ML estimates for materials that may not exist (not first-principles results):

* amorphous AlInBON (23.6 at.% Al, 11.4 at.% In, 10.5 at.% B, 27.3 at.% O and 27.3 at.% N): ML-r²SCAN+rVV10 (remark: a learned potential made the glass) density (d) 4.06 g cm⁻³
* Bi₃₉C₄₁ (P-4m2): ML-HSE06 hybrid DFT predicted band gap 0.00 eV
* C₄Hf₃ (Immm), V_C⁰, C-rich: ML-r2SCAN meta-GGA ΔE_f 0.46 eV
* CsO₃P₃Ru (110) surface (I-43m): ML-r²SCAN+rVV10 surface energy per unit area 0.53 J/m^2
* MnO₄W (110) surface (C2/m): ML-RPBE ΔE_ads(H₂O) at the RPBE level -0.49 eV
* Cu(111) bonded to Li₂SiO₃(100): ML-r²SCAN+rVV10 (remark: this method failed a lab check) W_sep 0.50 J/m^2
* B₂O₃ (R-3c): ML-r2SCAN meta-GGA total (electronic + ionic) dielectric constant 4.51
* Ni(001) on Sc2Si2O7(111) (thortveitite structure): ML-r²SCAN+rVV10 (remark: this method failed a lab check) W_sep 1.30 J/m^2
* Co(100) (Fm-3m) contact to Ga₄GeO₈(20-1) (C2/m): ML-r²SCAN+rVV10 with HSE06 band edges (remark: this method failed a lab check) n-type barrier height 0.11 eV
* a-P₀.₈Hf₀.₂O₂.₄ gate dielectric on 4H-SiC: ML-r²SCAN with hybrid band edges (remark: a learned potential made the glass; this method failed a lab check) conduction band offset (CBO, P₀.₈Hf₀.₂O₂.₄ minus 4H-SiC) 4.10 eV
* Cr₄NbZr (331) surface (F-43m): ML-r2SCAN meta-GGA energy of adsorption of CO (r²SCAN meta-GGA) -3.38 eV
* Cu₂Fr₂Te₄V (110) surface (C222): ML-r²SCAN+rVV10 surface energy per unit area 0.35 J/m^2
* amorphous Si57Al21B22 oxide: ML-r2SCAN meta-GGA (remark: a learned potential made the glass) total dielectric constant (electronic + ionic) 4.21
* CoIr₆Ni₃O₁₈Ti₂ (P1): ML-r²SCAN+U unscreened plasma frequency 0.87 eV
* GaSb (P6₃mc), Sbᵢ: ML-HSE06 hybrid DFT (remark: further charges may be stable) E(+/0) - E_VBM 0.20 eV
* AuLaOSe (Ama2): ML-HSE06 hybrid DFT predicted band gap 2.02 eV
* CuAu(101) bonded to polar orthorhombic hafnia-type ZrO₂(110): ML-r²SCAN+rVV10 with HSE06 band edges n-type barrier height 2.48 eV
* CdSnO3 (R-3): ML-r²SCANh (remark: without LO-TO splitting) top zone-centre optical mode 635 cm-1
* Cu₂GeMgS₂Te₂ (C2): ML-r2SCAN meta-GGA isotropic average of the lattice thermal conductivity tensor at 300 K without isotopic disorder (phonon Boltzmann equation, r2SCAN meta-GGA) 4.8 W/(m K)
* CrLuN₂ (102) surface (Pnma): ML-r²SCAN+rVV10 workfunction 3.49 eV
* Pb(001) bonded to Ta-terminated tungsten carbide-type TaN(10−12): ML-r²SCAN+rVV10 (remark: this method failed a lab check) W_sep 2.26 J/m^2
* Ag(111)/1L-InSe junction: ML-r²SCAN+rVV10 ideal work of separation (unrelaxed) 0.59 J/m^2
* CoLaO₄Sr (I4mm): ML-r2SCAN meta-GGA isotropic average of the lattice thermal conductivity tensor at 300 K without isotopic disorder (phonon Boltzmann equation, r2SCAN meta-GGA) 8.1 W/(m K)
* CuGa (Pm-3m), Ga and Cu on each other's sites, charge: 0: ML-r2SCAN meta-GGA E_f (close antisite pair) 0.62 eV